# Machine-learning estimates for possibly hypothetical materials (not first-principles results)

We ran ML-HSE on Sc4B4TeSe7 (P1) and found that its estimated band gap is 0.91 eV.
We ran ML-HSE on KCaGa (Fmmm) and found that its estimated band gap is 0.00 eV.
When Al2InGaCo2S8 (P4_122) is calculated with ML-HSE, the estimated band gap is 2.29 eV.
We ran ML-HSE on LaAl3O6 (C2/c) and found that its estimated band gap is 5.77 eV.
We ran ML-DD-RSH-CAM on Cs2HgS2 (Cmmm) and found that its estimated band gap is 4.49 eV.
When BiTaO4 (bismuth tantalate) (I4_1/amd) is calculated with an ML model of an optimally tuned hybrid with spin-orbit coupling, the estimated band gap is 4.44 eV.
When Rb4GdDy3Cd4Se12 (P-42_1m) is calculated with ML-HSE06+D3 (remark: 4f levels left out), the estimated band gap is 2.57 eV.
We ran ML-HSE on K3NaY4C8O24 (R3) and found that its estimated band gap is 6.84 eV.
We ran ML-HSE on Ge6B10P4Se5 (C2/c) and found that its estimated band gap is 1.32 eV.
When Tl5Ga3BiSe8 (P2) is calculated with ML-G0W0 with spin-orbit coupling, the estimated band gap is 1.23 eV.
When Li4Cd2FeSn2Se9 (P-1) is calculated with ML-HSE, the estimated band gap is 2.05 eV.
We ran ML-HSE on Mg4In2O7 (P63/mmc) and found that its estimated band gap is 3.23 eV.
When NaNiCr(PO4)2 (Cm) is calculated with ML-HSE, the estimated band gap is 4.59 eV.
We ran ML-HSE on Rb3RhIrI9 (P-6m2) and found that its estimated band gap is 1.90 eV.
We ran ML-HSE on Ti2Te3 (I4/m) and found that its estimated band gap is 0.00 eV.
We ran ML-HSE on Tb3V4N8 (P6_3/mmc) (remark: 4f levels left out) and found that its estimated band gap is 0.00 eV.